Calculated results with some random noise added

Within approximate HSE06, the Ga_Hf-Mg_Hf complex in HfZrO4 in Pc (an ordered alloy) (remark: the host may rearrange around Ga_Hf–Mg_Hf(+2); the host may rearrange around Ga_Hf–Mg_Hf(+1)) is found to have a ε(+2/+1) above the valence band maximum of 0.29 eV.
Ga on the Si site next to substitutional Sn on the Si sublattice in silicon was studied in approximate HSE06, where its defect-pair binding energy for Ga_Si(-1) + Sn_Si(0) → Ga_Si–Sn_Si(-1) equals 0.01 eV.
Within approximate HSE06, F occupying one C site and O at an interstitial site side by side in 4H-SiC in P63mc is found to have a transition level above valence band (+1/0) of 2.99 eV.
The C_N-V_Al pair in wurtzite AlN was studied in approximate HSE06 (remark: C_N–v_Al(+5) can rearrange into a lower defect; C_N–v_Al(+5) may not be converged; C_N–v_Al can rearrange into a lower defect; C_N(+4) may not be converged; v_Al can rearrange into a lower defect), where its fixed-charge binding energy for C_N(+4) + v_Al(+1) → C_N–v_Al(+5) equals 6.84 eV.
Within approximate HSE06, interstitial Cl atoms [+1] in ZrSiO4 in I41/amd (zircon-type) is found to have a diffusion barrier (along [0 0 1]) of 0.26 eV.
Within approximate HSE06, Cd substituting for In paired with a Mg atom occupying an In site in zinc-blende InP (remark: the host may rearrange around Cd_In–Mg_In(0)) is found to have a transition level below conduction band (0/-1) of 1.19 eV.
The Al_Ge-S_Ge pair in diamond-cubic Ge was studied in approximate HSE06, where its binding energy of the complex formed via Al_Ge(-1) + S_Ge(0) → Al_Ge–S_Ge(-1) equals 1.14 eV.
Within approximate HSE06, interstitial H next to interstitial H in antiferrodistortive SrTiO3 (remark: sensitive to the host's soft mode; the perfect host can distort, which the reference lacks) is found to have a binding energy (positive if they attract) (Fermi level at mid-gap) of -0.17 eV.
Within approximate HSE06, C on Al's site next to Y on Al's site in α-Al2O3 in R-3c is found to have a binding energy (positive if they attract) (C_Al(+1) + Y_Al(0) → C_Al–Y_Al(+1)) of 0.65 eV.
Within approximate r2SCAN, the Au interstitial in charge state +1 in zinc-blende BAs is found to have a migration barrier (in all three dimensions) of 0.92 eV.
Within approximate HSE06, the H_i-H_i pair in β-Si3N4 is found to have a 0/-2 transition level relative to the CBM (downward) of 0.4 eV.
Mg substituting for Zr paired with substitutional Sc on the Zr sublattice in monoclinic ZrO2 was studied in approximate HSE06 (remark: the host may rearrange around Mg_Zr–Sc_Zr(0)), where its charge-neutral pair binding energy equals 1.15 eV.
Fe hopping via vacancies in GaN in P63mc (wurtzite, on Ga's site, paired with a vacancy of Ga, charge -3, unpaired electrons: 5) was studied in approximate HSE06, where its rate-limiting migration barrier (within the (0 0 1) plane) equals 2.63 eV.
An O_i interstitial in bixbyite In2O3 was studied in approximate HSE06, where its +2/+1 charge-state transition energy above the VBM equals 0.87 eV.
Within approximate HSE06, a vacancy on the nitrogen site beside beryllium at a boron site in zinc-blende BN (remark: v_N can rearrange into a lower defect) is found to have a charge-neutral pair binding energy of 6.32 eV.
Within approximate HSE06, a single O vacancy as a nearest neighbour of an interstitial H atom in hafnon (HfSiO4) is found to have an association energy for v_O(+2) + H_i(+1) → v_O–H_i(+3) of -0.36 eV.